| formula | space group | case | functional | remark | result |
|---|---|---|---|---|---|
| Ca2NI | R-3m | - | ML-r2SCAN | - | shear modulus 36.4 GPa |
| CaLa2ThN4 | I4/mmm | - | ML-r2SCAN | - | formation energy -1.57 eV atom⁻¹ |
| P42/mnm IrO2(110) on Fm-3m CdF2(111) | - | - | ML-r2SCAN+rVV10 with HSE06 band edges | this method failed a lab check | n-SBH 0.79 eV |
| Ru3Al on amorphous HfO2 | - | - | ML-r2SCAN | a learned potential made the glass; this method failed a lab check | effective work function 4.19 eV |
| TlBi(CO<sub>3</sub>)<sub>2</sub> | C2/c, No. 15 | neutral point defect V<sub>Bi</sub>, Bi-rich | ML-r2SCAN | - | energy of formation 6.43 eV |
| takedaite (tricalcium diborate) | - | point defect Ge<sub>B</sub>, at the allowed chemical potentials that minimize its formation energy | ML-r2SCAN with HSE06 band edges | further charges may be stable | ΔH<sub>f</sub> (E<sub>F</sub> = E<sub>VBM</sub> + E<sub>g</sub>/2) 2.09 eV |
| SrPd<sub>2</sub>In | Pna2<sub>1</sub>, No. 33 | paired In-on-Pd and Pd-on-In antisites, charge: 0 | ML-r2SCAN | - | ΔE for site exchange of a nearby atom pair 1.03 eV |
| Zn<sub>2</sub>Co<sub>5</sub>Cu<sub>3</sub>Ni<sub>10</sub> | P6/mmm, No. 191 | - | ML-r2SCAN | - | formation energy 0.01 eV atom⁻¹ |
| amorphous Hf60Ga26La14 oxide | - | - | ML-r2SCAN+rVV10 | a learned potential made the glass | formation energy -3.35 eV atom⁻¹ |
| Sc2(HPS3)3 | P-1 | - | ML-r2SCAN | - | high-frequency relative permittivity 4.66 |
| BaNi<sub>2</sub>Fe<sub>2</sub>N<sub>4</sub> | Pm, No. 6 | - | ML-HSE06 | - | predicted bandgap energy 0.60 eV |
| a-HfO<sub>2</sub>/crystalline Hf<sub>3</sub>ScN<sub>4</sub> interface, with 2 O/nm² at the interface | - | - | ML-r2SCAN | a learned potential made the glass; this method failed a lab check | effective work function 3.63 eV |
| a-AlSiON (31.7 at.% Al, 7.4 at.% Si, 57.8 at.% O and 3 at.% N) | - | - | ML-r2SCAN with HSE06's shift | a learned potential made the glass; this method failed a lab check | predicted Tauc optical gap 5.62 eV |
| AlP(001) contacted by Y<sub>3</sub>Au<sub>2</sub> | - | - | ML-r2SCAN with HSE06 band edges | this method failed a lab check | n-SBH 0.25 eV |
| Ta3BeGa2C3 | Ama2 | - | ML-r2SCAN | - | predicted bandgap energy 0.00 eV |
| AlK<sub>7</sub>Ga<sub>8</sub>O<sub>16</sub> | P1, No. 1 | (011) facet | ML-r2SCAN | - | surface energy γ 0.82 J m-2 |
| Mn<sub>4</sub>SeS<sub>3</sub> | P-43m, No. 215 | Mn diffusing interstitially, ion charge: 2, path: the easiest | ML-HSE06 on a learned potential's paths | - | migration energy ΔE<sub>m</sub> 0.95 eV |
| Mg<sub>24</sub>Cd<sub>4</sub>Sr<sub>3</sub>GeO<sub>32</sub> | I4/mmm, No. 139 | - | ML-r2SCAN+U | - | incompressibility 144 GPa |
| Sr<sub>3</sub>Al<sub>2</sub>Si<sub>10</sub>B<sub>38</sub>C | C2/m, No. 12 | (001) facet | ML-r2SCAN | - | surface energy γ 2.17 J m-2 |
| H3Mg7Zn2 | R-3m | - | ML-r2SCAN | - | incompressibility 48.4 GPa |
| KZn₂(BS₃)Cl₂ | R32, #155 | - | ML-TASK | - | predicted bandgap energy 4.93 eV |
| Pnnm CrB4(101) on I-42m Ag2ZnSnS4(001) | - | - | ML-r2SCAN+rVV10 with HSE06 band edges | this method failed a lab check | n-SBH 0.53 eV |
| Hf5ZrTa2Ir8Ru4 | R-3 | - | ML-r2SCAN | - | incompressibility 255 GPa |
| AgCd2GaS4 | Pmm2 | - | ML-HSEsol | - | low-frequency dielectric constant 8.6 |
| Tl(0001) coating on fluorite-structured SrF<sub>2</sub>(111) | - | - | ML-r2SCAN+rVV10 | this method failed a lab check | work of separation (WoS) 0.31 J m-2 |
| AgHgAl<sub>2</sub>S<sub>4</sub> | I-42m, No. 121 | point defect Ag<sub>Hg</sub>, at the allowed chemical potentials that minimize its formation energy | ML-r2SCAN with HSE06 band edges | further charges may be stable | ΔH<sub>f</sub> (E<sub>F</sub> = E<sub>VBM</sub> + E<sub>g</sub>/2) -0.05 eV |
| Al<sub>0.9375</sub>In<sub>0.0625</sub>N/In<sub>0.0625</sub>Al<sub>0.6875</sub>Ga<sub>0.25</sub>N interface on Al<sub>0.75</sub>Ga<sub>0.25</sub>N(0001) | - | - | ML-HSE06 + spin-orbit coupling | this method failed a lab check | valence band offset (first layer relative to the second layer) -0.23 eV |
| Ba2SnO4 | Pnma | (010) surface, from the bulk band edges | ML-HSE06 | - | valence band maximum below the vacuum level 6.46 eV |
| Au(111) on KMgF3(110) (cubic perovskite structure) | - | - | ML-r2SCAN+rVV10 | this method failed a lab check | work of separation (WoS) 0.43 J m-2 |
| BeSeO<sub>4</sub> (beryllium selenate) | Aea2, No. 41 | - | ML-HSE06 | - | predicted bandgap energy 6.01 eV |
| CaMgTiO<sub>4</sub> | Pnma, No. 62 | - | ML-r2SCAN | - | conduction-band effective mass 3.1 m₀ |
| CoTi<sub>4</sub>Se<sub>8</sub> | P-31m, No. 162 | - | ML-r2SCAN+rVV10 | - | ω<sub>p</sub> 2.05 eV |